Estimates for ideal, clean interfaces

formula, functional, remark, work of separation [J/m²]
Pm(0001) (P6_3/mmc)/ScPdSb(100) (F-43m) interface, estimated r2SCAN+rVV10, this method failed a lab check: work of separation, 2.1
BN(110) (F-43m)/ZrS2(0001) (P-3m1) interface, estimated r2SCAN+rVV10, -, 0.3
Bi2O3(010) (P2_1/c)/TiO2(100) (P4_2/mnm) interface, estimated r2SCAN+rVV10, -, 0.5
P63/mcm Hf5Ge3(10-11) on P63/mcm Hf5Al3N(10-11), estimated r2SCAN+rVV10, -, 3.8
MnPt(110) (P4/mmm)/SrPd5(0001) (P6/mmm) interface, estimated r2SCAN+rVV10, -, 3.8
Al3Sc(111) in contact with Si2N2O(010) (sinoite type), estimated r2SCAN+rVV10, this method failed its lab check, 2.1
WC(10-10) (P-6m2)/ZnF2(110) (P4_2/mnm) interface, estimated r2SCAN+rVV10, this method failed a lab check: work of separation, 0.8
Hf(0001) on MoO3(100) (molybdite structure), estimated r2SCAN+rVV10, this method failed a lab check: a work of adhesion's change between two substrates, 5
Ra(110) (Im-3m)/InGaAs2(100) (P-4m2) [zincblende (110)] interface, estimated r2SCAN+rVV10, this method failed a lab check: work of separation, 1.2
PdCoO2(01-12) (R-3m)/NbN(10-10) (P-6m2) interface, estimated r2SCAN+rVV10, -, 2.4
Ni3P(110) (I-4)/NbO(100) (Pm-3m) interface, estimated r2SCAN+rVV10, -, 3.7
NbIr3(110) (Pm-3m)/MgO2H2(0001) (P-3m1) interface, estimated r2SCAN+rVV10, this method failed a lab check: work of separation, 0.8